Estimates, from a fitted model

For each compound: ML-estimated forbidden gap [eV]; ML-estimated thermal conductivity [W/mK]
Tb3GaS6 | 2.76 1.60
In0.02Ga0.98P | 2.26 45.0
HoFeAsO | 0.33 3.55
GaAs0.95Bi0.05 | 1.08 13.9
KZn2BCl2S3 | 4.94 1.33
K1.92Cs0.08Hg3Sn2S8 | 2.46 0.59
Tl6CuTe1.6W0.4O10 | 2.21 0.94
Zn0.75Ni0.25WO4 | 3.38 2.61